cubic hafnium carbide (100)/cubic lanthanum oxide (110) stack; ML-r2SCAN+rVV10 with HSE06 band edges (remark: this method failed a lab check); φBn: 1.9 eV
P42/mnm CrO2(100) on R-3m Ba3V2O8(01-15); ML-r2SCAN+rVV10 with HSE06 band edges (remark: this method failed a lab check); φBn: 3.4 eV
cubic YRh2(100)/cubic strontium telluride (100) stack; ML-r2SCAN+rVV10 with HSE06 band edges (remark: this method failed a lab check); φBn: 0.6 eV
Fm-3m Pb(100) on Fm-3m HgF2(100); ML-r2SCAN+rVV10 with HSE06 band edges (remark: this method failed a lab check); φBn: 0.0 eV
R-3m PdCoO2(01-15) on P4mm PbTiO3(100), fit 2; ML-r2SCAN+rVV10 with HSE06 band edges (remark: this method failed a lab check); φBn: 1.0 eV
tetragonal niobium phosphide (001)/rhombohedral calcium cyanamide (01-12) stack; ML-r2SCAN+rVV10 with HSE06 band edges (remark: this method failed a lab check); φBn: 1.7 eV
cubic iron(111)/cubic calcium sulfide (100) stack; ML-r2SCAN+rVV10 with HSE06 band edges (remark: this method failed a lab check); φBn: 0.6 eV
Fm-3m Al(111) on R-3m RbLuSe2(0001), fit 2; ML-r2SCAN+rVV10 with HSE06 band edges (remark: this method failed a lab check); φBn: 2.7 eV
hexagonal copper(II) sulfide (0001)/orthorhombic strontium zinc oxide (001) stack; ML-r2SCAN+rVV10 with HSE06 band edges (remark: this method failed a lab check); φBn: 0.8 eV
cubic platinum(111)/trigonal silica(10-10) stack; ML-r2SCAN+rVV10 with HSE06 band edges (remark: this method failed a lab check); φBn: 4.5 eV
Pm-3m LuPd(110) on R3m GeTe(11-20); ML-r2SCAN+rVV10 with HSE06 band edges (remark: this method failed a lab check); φBn: 0.5 eV
P4/mmm FePd(101) on P212121 BeO2H2(101); ML-r2SCAN+rVV10 with HSE06 band edges (remark: this method failed a lab check); φBn: 2.6 eV
titanium disilicide (111) [Fddd]/rhombohedral lanthanum aluminate (10-14) stack; ML-r2SCAN+rVV10 with HSE06 band edges (remark: this method failed a lab check); φBn: 1.2 eV
hexagonal Ti2AlC(0001)/tetragonal calcium molybdate (001) stack; ML-r2SCAN+rVV10 with HSE06 band edges (remark: this method failed a lab check); φBn: 0.4 eV
orthorhombic platinum monogermanide (101)/cubic indium oxide (110) stack; ML-r2SCAN+rVV10 with HSE06 band edges (remark: this method failed a lab check); φBn: -0.1 eV
trigonal zirconium ditelluride (0001)/cubic gallium nitride (100) stack; ML-r2SCAN+rVV10 with HSE06 band edges (remark: this method failed a lab check); φBn: 0.7 eV
Fm-3m Au(111) on P4/nmm LaOF(101); ML-r2SCAN+rVV10 with HSE06 band edges (remark: this method failed a lab check); φBn: 4.0 eV
orthorhombic nickel monosilicide (001)/cubic sodium fluoride (100) stack; ML-r2SCAN+rVV10 with HSE06 band edges (remark: this method failed a lab check); φBn: 2.4 eV
hexagonal tungsten diboride (0001)/orthorhombic Si2CN4(100) stack; ML-r2SCAN+rVV10 with HSE06 band edges (remark: this method failed a lab check); φBn: 3.0 eV
Fm-3m NbN(100) on P-3m1 Ag2BaS2(0001); ML-r2SCAN+rVV10 with HSE06 band edges (remark: this method failed a lab check); φBn: 0.0 eV
rhombohedral bismuth(01-12)/hexagonal Al5C3N(0001) stack; ML-r2SCAN+rVV10 with HSE06 band edges (remark: this method failed a lab check); φBn: 1.2 eV
cubic aluminum(110)/cubic lanthanum aluminate (110) stack; ML-r2SCAN+rVV10 with HSE06 band edges (remark: this method failed a lab check); φBn: 0.8 eV
Im-3m Fe(111) on P3121 GaPO4(0001); ML-r2SCAN+rVV10 with HSE06 band edges (remark: this method failed a lab check); φBn: 2.2 eV
Cmcm CrB(111) on F-43m BN(110), fit 2; ML-r2SCAN+rVV10 with HSE06 band edges (remark: this method failed a lab check); φBn: 3.0 eV
cubic HfRu(110)/hexagonal BaAgSb(10-10) stack; ML-r2SCAN+rVV10 with HSE06 band edges (remark: this method failed a lab check); φBn: 0.5 eV
orthorhombic zirconium disilicide (001)/rhombohedral NaTmS2(10-14) stack; ML-r2SCAN+rVV10 with HSE06 band edges (remark: this method failed a lab check; 4f levels left out); φBn: 1.0 eV
hexagonal Mo2GaC(0001)/tetragonal praseodymium oxytelluride (103) stack; ML-r2SCAN+rVV10 with HSE06 band edges (remark: this method failed a lab check; 4f levels left out); φBn: 0.6 eV
tetragonal Ba2Nb5O9(001)/cubic rubidium hexachloroplumbate (100) stack; ML-r2SCAN+rVV10 with HSE06 band edges (remark: this method failed a lab check); φBn: 0.3 eV
Pnma NiGe(001) on F-43m GaN(110); ML-r2SCAN+rVV10 with HSE06 band edges (remark: this method failed a lab check); φBn: 1.0 eV
cubic titanium nitride (100)/rhombohedral MgPdF6(21-3-2) stack; ML-r2SCAN+rVV10 with HSE06 band edges (remark: this method failed a lab check); φBn: 0.8 eV
P4/mmm TiAl(001) on Pnma CaSc2O4(001); ML-r2SCAN+rVV10 with HSE06 band edges (remark: this method failed a lab check); φBn: 0.8 eV
cubic iron(100)/orthorhombic arsenic pentoxide (100) stack; ML-r2SCAN+rVV10 with HSE06 band edges (remark: this method failed a lab check); φBn: 0.1 eV